Machine-learning estimates, not calculations

Q: What does surrogate r2SCAN give for Te migration by the interstitial mechanism in Ga2O3 in C2/m (β-phase, charge +6)?
A: The long-range migration barrier is 2.43 eV.

Task: estimate the estimated HSE06 result for interstitial hafnium diffusion in Sc2O3 in Ia-3 (bixbyite, charge 0).
Answer: migration barrier 2.02 eV

Q: What does estimated HSE06 give for the -2 state of Si interstitial in zinc-blende ZnS?
A: The migration enthalpy is 1.02 eV.

Task: estimate the ML-estimated HSE06 result for Nb atom at an interstitial site in the +2 charge state in InGaAs2 in P-4m2 (ordered zinc-blende).
Answer: migration barrier 1.23 eV

Q: What does surrogate r2SCAN give for interstitial Ti in charge state +2 in SnO2 in P42/mnm (rutile)?
A: The activation energy for migration is 0.67 eV.

Task: estimate the ML-predicted r2SCAN result for the Lu_W–V_W complex in W in Im-3m (bcc).
Answer: diffusion barrier 2.06 eV

Q: What does estimated r2SCAN give for P in interstitial configuration carrying total charge 0 in ZnTe (zinc-blende)?
A: The migration barrier is 0.58 eV.

Task: estimate the ML-predicted HSE06 result for interstitially diffusing Y in charge state +3 in Al2O3 (corundum).
Answer: diffusion barrier 3.81 eV

Q: What does ML-predicted r2SCAN give for vacancy-assisted Se on Ta sites (with V_Ta) in bcc Ta?
A: The diffusion barrier is 1.18 eV.

Task: estimate the ML-r2SCAN result for Mn in interstitial configuration with charge +3 in HfSiO4 in I41/amd (zircon-type).
Answer: migration enthalpy 0.67 eV

Task: estimate the ML-estimated r2SCAN result for Nb in interstitial configuration with charge 0 in quartz-type GeO2.
Answer: migration barrier 1.07 eV

Q: What does estimated r2SCAN give for Fe_i(0) in ZnO (wurtzite)?
A: The diffusion barrier is 0.68 eV.